Formula  Space group  Theory  Remark  Result
Ag₂InTi  P4/mmm, No. 123  ML-r²SCAN  -  formation energy from the elements -0.06 eV/atom
interface of InₓGa₁₋ₓP (x = 0.8125) with ZnₓMg₁₋ₓSe (x = 0.25), pseudomorphic on Zn₀.₃₇₅Cd₀.₆₂₅Se(001)  -  ML-HSE06+SOC  this method failed a lab check  ΔEv (first layer relative to the second layer) 1.12 eV
FrNiBr₂Cl  P6₃/mmc, No. 194  ML-r2SCAN+U+rVV10  without LO-TO splitting  highest phonon wavenumber at q = 0 (without LO–TO splitting) 258 cm-1
interface of Hg₀.₁₂₅Zn₀.₇₅Mg₀.₁₂₅S with Al₀.₉₃₇₅Ga₀.₀₆₂₅As₀.₆₂₅Sb₀.₃₇₅, pseudomorphic on GaAs(001)  -  ML-HSE06+SOC  this method failed a lab check  ΔEc (second layer relative to the first layer) 0.26 eV
Sr3Mg2Cu5PRh3  Pnma  ML-r²SCAN  -  room-temperature resistivity 31.1 μΩ cm
bilayer SnTiPH3O3  -  ML-r2SCAN+rVV10  this method failed a lab check  work of separation 0.326 J/m^2
interface of In₀.₈₁₂₅Ga₀.₁₈₇₅As₀.₆₈₇₅P₀.₃₁₂₅ with ZnₓCd₁₋ₓSe (x = 0.5), pseudomorphic on In₀.₃₁₂₅Al₀.₆₈₇₅As₀.₉₃₇₅P₀.₀₆₂₅(001)  -  ML-HSE06+SOC  this method failed a lab check  ΔEc (second layer relative to the first layer) 0.20 eV
amorphous P₂₆.₉Mg₃O₇₀.₁  -  ML-r2SCAN+rVV10  a learned potential made the glass  density ρ 2.54 g cm⁻³
film of Mo(110) on V₂O₅(001)  -  ML-r2SCAN+rVV10 with HSE06 band edges  -  electron barrier height 0.38 eV
KBaPaO₄  I4mm, No. 107  ML-HSE  -  estimated energy gap 5.08 eV
TmTiAg2  P4/mmm  ML-r2SCAN+rVV10  4f levels left out  estimated energy gap 0.00 eV
La₂Y₅Ga₃Te₂Mo₃O₃₀  P-1, No. 2  ML-r²SCAN  -  effective mass of a hole (m*h) 9.0 mₑ
a-Ga₀.₆Si₀.₄O₁.₇ in contact with InAs  -  ML-r2SCAN with hybrid band edges  a learned potential made the glass; this method failed a lab check  conduction band offset (CBO, the insulator relative to the semiconductor) 2.58 eV
MoNi₄–β-Ga₂O₃(010) interface  -  ML-r2SCAN with HSE06 band edges  this method failed a lab check  electron barrier height 0.73 eV
Eu₂Cl₅  P2₁/m, No. 11  ML-HSE  -  estimated energy gap 0.00 eV
Sr₂Rh₅Zn  Pbam, No. 55  ML-r²SCAN  -  plasma frequency ωp 3.01 eV